# Learned estimates of DFT results for known or invented materials (not calculations)

P6_3/mmc MoTe2(0001) covered by F-43m GaAs(111)B was studied in ML-r²SCAN+rVV10 with HSE06 band edges, where its VBO (GaAs − MoTe2) equals 0.81 eV.
Within ML-r²SCAN+rVV10 with HSE06 band edges, F-43m BAs(110) covered by Fm-3m BaS(100) is found to have a VBO (BaS − BAs) of -0.39 eV.
P4_2/mnm TiO2(100) covered by C2/c SrSiO3(11-1) was studied in ML-r²SCAN+rVV10 with HSE06 band edges, where its VBO (SrSiO3 − TiO2) equals -1.02 eV.
F-43m InAs(110) on Ia-3 Lu2O3(110) was studied in ML-r²SCAN+rVV10 with HSE06 band edges, where its VBO (InAs − Lu2O3) equals 2.17 eV.
Within ML-r²SCAN+rVV10 with HSE06 band edges, P63/mmc WS2(0001) on Cmcm MgTi2O5(001) is found to have a VBO (WS2 − MgTi2O5) of 1.35 eV.
Pnma SrZnO2(001) on I-42d CuGaSe2(101) was studied in ML-r²SCAN+rVV10 with HSE06 band edges, where its VBO (SrZnO2 − CuGaSe2) equals -2.13 eV.
Pnnm OsAs2(010) on P3221 SiO2(01-11) was studied in ML-r²SCAN+rVV10 with HSE06 band edges, where its VBO (OsAs2 − SiO2) equals 2.98 eV.
Within ML-r²SCAN+rVV10 with HSE06 band edges, Pmc21 ScAlN2(100) [wurtzite (11-20)] on Fm-3m MgO(100) is found to have a VBO (ScAlN2 − MgO) of 2.28 eV.
Within ML-r²SCAN+rVV10 with HSE06 band edges, Cmcm Sr2Ta2O7(010) on P63/mmc SrIn2P2(10-10) is found to have a VBO (Sr2Ta2O7 − SrIn2P2) of -4.43 eV.
Pcca BiGaO3(100) on I4/mmm BaO2(001) was studied in ML-r²SCAN+rVV10 with HSE06 band edges, where its VBO (BiGaO3 − BaO2) equals -0.30 eV.
Within ML-r²SCAN+rVV10 with HSE06 band edges, F-43m LuNiSb(100) covered by P2_1/c XeF3(10-1), fit 4 is found to have a VBO (XeF3 − LuNiSb) of -2.66 eV.
Within ML-r²SCAN+rVV10 with HSE06 band edges, I4_1/amd CaCrO4(110) covered by Amm2 BaTiO3(100) is found to have a VBO (BaTiO3 − CaCrO4) of 1.27 eV.